Surrogate-model predictions (not first-principles results).

Crystal	Space group	System	Method	Remark	Result
La4PdC	C2/c	-	ML-DFT-r2SCAN	-	predicted electronic band gap 0.00 eV
amorphous silicon yttrium oxynitride (Si0.74Y0.26O1.138N0.488)	-	-	an ML model of a learned potential	-	density ρ 3.33 g/cm^3
ruthenium metal	Pm-3n	dilute Ge impurity	ML-DFT-r2SCAN	-	enthalpy of dissolution of the solute from its elemental form -0.03 eV
Al3Sc(111)–Pt2Si(112) interface	-	-	ML-r²SCAN+rVV10	this method failed a lab check	separation work 3.12 J/m2
Ca2Sn3O8	C2/m	-	ML-DFT-r2SCAN	-	shear modulus G 51 GPa
glassy LaSiON (21.2 at.% La, 19.5 at.% Si, 36.2 at.% O and 23.1 at.% N)	-	-	an ML model of a learned potential	-	density ρ 4.96 g/cm^3
Au(111)–LaScO3(010) interface	-	-	ML-r²SCAN+rVV10 with HSE06 band edges	-	n-SBH 3.99 eV
LaVB2	R-3m	-	ML-DFT-PBEsol	-	predicted electronic band gap 0.00 eV
HfCuGeAs	I-43m	(100) surface	ML-DFT-r2SCAN	-	H adsorption energy (r2SCAN) -0.53 eV
a-Si0.5Ta0.43Y0.07O2.18	-	-	ML-DFT-r2SCAN	a learned potential made the glass	predicted E_g including tail states 3.95 eV
HfNb3B8	P6/mmm	-	ML-r²SCAN, quasi-harmonic to first order	-	mean linear thermal expansion coefficient at 300 K from r2SCAN 6.1 10⁻⁶/K
Mg18Sc2InGe2Pt4	I4mm	-	ML-DFT-r2SCAN	-	ħω_p 3.33 eV